CdPbO3 (R-3)
functional: ML-r2SCAN+U shifted to the HSE06 gap
lowest photon energy with direct absorption coefficient α<sub>dir</sub> ≥ 1 μm⁻¹: 1.73 eV

MnSb2SiO6 (P-1)
functional: ML-r2SCAN+U shifted to the HSE06 gap
lowest photon energy with direct absorption coefficient α<sub>dir</sub> ≥ 1 μm⁻¹: 3.83 eV

BaCd<sub>2</sub>O<sub>3</sub> (P-3m1, #164)
functional: ML-r2SCAN shifted to the HSE06 gap
lowest photon energy with direct absorption coefficient α<sub>dir</sub> ≥ 1 μm⁻¹: 2.67 eV

KTiO<sub>2</sub> (C2/m, #12)
functional: ML-r2SCAN+U shifted to the HSE06 gap
lowest photon energy with direct absorption coefficient α<sub>dir</sub> ≥ 1 μm⁻¹: 2.28 eV

LiH<sub>20</sub>C<sub>8</sub>ClO<sub>8</sub> (P2<sub>1</sub>/m, #11)
functional: ML-r2SCAN+rVV10 shifted to the HSE06 gap
lowest photon energy with direct absorption coefficient α<sub>dir</sub> ≥ 1 μm⁻¹: 7.41 eV

RbGa(NH<sub>2</sub>)<sub>4</sub> (P4/n, #85)
functional: ML-r2SCAN+rVV10 shifted to the HSE06 gap
lowest photon energy with direct absorption coefficient α<sub>dir</sub> ≥ 1 μm⁻¹: 5.12 eV

Ba<sub>2</sub>SrHf<sub>2</sub>O<sub>7</sub> (I4/mmm, #139)
functional: ML-r2SCAN shifted to the HSE06 gap
lowest photon energy with direct absorption coefficient α<sub>dir</sub> ≥ 1 μm⁻¹: 5.60 eV

C<sub>2</sub>H<sub>14</sub>B<sub>2</sub>Po<sub>2</sub> (P2<sub>1</sub>/c, #14)
functional: ML-r2SCAN+rVV10 shifted to the HSE06 gap
lowest photon energy with direct absorption coefficient α<sub>dir</sub> ≥ 1 μm⁻¹: 3.75 eV

FrK<sub>2</sub>LiTe<sub>2</sub> (Pmmm, #47)
functional: ML-r2SCAN+rVV10 shifted to the HSE06 gap
lowest photon energy with direct absorption coefficient α<sub>dir</sub> ≥ 1 μm⁻¹: 2.84 eV

MgMn<sub>2</sub>Ir<sub>2</sub>OsCl<sub>18</sub> (C2/c, #15)
functional: ML-r2SCAN+rVV10 shifted to the HSE06 gap
lowest photon energy with direct absorption coefficient α<sub>dir</sub> ≥ 1 μm⁻¹: 1.11 eV

Li<sub>2</sub>Mg<sub>3</sub>Ge<sub>2</sub>Te<sub>6</sub> (R-3m, #166)
functional: ML-r2SCAN+rVV10 shifted to the HSE06 gap
lowest photon energy with direct absorption coefficient α<sub>dir</sub> ≥ 1 μm⁻¹: 1.98 eV

RbRh<sub>5</sub>O<sub>8</sub> (P4<sub>1</sub>22, #91)
functional: ML-r2SCAN shifted to the HSE06 gap
lowest photon energy with direct absorption coefficient α<sub>dir</sub> ≥ 1 μm⁻¹: 2.35 eV